| crystal | space group | case | functional | remark | result |
|---|---|---|---|---|---|
| rhombohedral Ti4Pt2RhGa | R-3m | - | ML-r2SCAN | - | bulk modulus 181 GPa |
| junction between PbSnO3 and LaSc0.75Lu0.25O3, coherently strained to (001)-oriented PbZrO3 | - | - | an ML model of a dielectric-dependent hybrid + SOC | this method failed a lab check | valence band offset Ev(PbSnO3) − Ev(LaSc0.75Lu0.25O3) 0.38 eV |
| Zr2CdTl | Cmmm | (010) surface | ML-r2SCAN | - | E_surf 1.22 J/m2 |
| Ga(010)/1L α-In2Se3 (tetrahedral In down) | - | - | ML-r2SCAN+rVV10 | - | unrelaxed W_sep 0.47 J/m2 |
| amorphous Co64Fe20Zr16 alloy | - | - | ML-r2SCAN | a learned potential made the glass | mass density 8.18 g/cm³ |
| hexagonal TbZnGe | P63/mmc | - | ML-r2SCAN, quasi-harmonic to first order | - | r2SCAN-calculated average linear thermal expansivity at T = 300 K 12.1 ×10⁻⁶ K⁻¹ |
| amorphous Zn0.9Ge0.1O1.1 on AlGaAs2 | - | - | ML-r2SCAN with hybrid band edges | a learned potential made the glass; this method failed a lab check | conduction band offset Ec(Zn0.9Ge0.1O1.1) − Ec(AlGaAs2) -1.05 eV |
| trigonal PbSiTeO6 | P312 | - | ML-r2SCAN+U | - | effective hole mass 0.72 m_e |